Estimates for ideal, clean interfaces

ScNiBi (110) covered by Al (100) was studied in ML-r2SCAN+rVV10 (remark: this method failed a lab check: work of separation), where its work of separation equals 1.88 J/m2.
Within ML-r2SCAN+rVV10, TlBiS$_2$ (10-14) covered by Ni$_3$Si (110) (remark: this method failed a lab check: work of separation) is found to have a work of separation of 2.29 J/m2.
NbSi$_2$ (0001) covered by ScRh$_3$ (111) was studied in ML-r2SCAN+rVV10, where its work of separation equals 4.84 J/m2.
CuAlSe$_2$ (101) covered by Ca (110) was studied in ML-r2SCAN+rVV10 (remark: this method failed a lab check: work of separation), where its work of separation equals 1.64 J/m2.
Ni$_3$S$_2$ (10-11) covered by Rh (100) was studied in ML-r2SCAN+rVV10, where its work of separation equals 3.14 J/m2.
Within ML-r2SCAN+rVV10, Pd$_4$Se (100) covered by CrB$_4$ (101) is found to have a work of separation of 3.7 J/m2.
CdSiAs$_2$ (110) covered by Hf$_2$Ge (101) was studied in ML-r2SCAN+rVV10 (remark: this method failed a lab check: work of separation), where its work of separation equals 1.79 J/m2.
Within ML-r2SCAN+rVV10, NaH (100) covered by ErMg (100) (remark: this method failed a lab check: work of separation) is found to have a work of separation of 0.76 J/m2.
the Be (0001)/Hf-terminated SrHfO$_3$ (010) (orthorhombic perovskite structure) interface was studied in ML-r2SCAN+rVV10 (remark: this method failed a lab check: a work of adhesion's change between two substrates), where its work of separation equals 1.17 J/m2.
P-3m1 Sc2C(0001) on P3121 IrGe4(10-11) was studied in ML-r2SCAN+rVV10, where its work of separation equals 2.9 J/m2.
δ-NbN (100) covered by HfRu (110) was studied in ML-r2SCAN+rVV10, where its work of separation equals 3.22 J/m2.
tetragonal ZrO$_2$ (101) covered by Dy (0001) was studied in ML-r2SCAN+rVV10 (remark: this method failed a lab check: work of separation), where its work of separation equals 2.2 J/m2.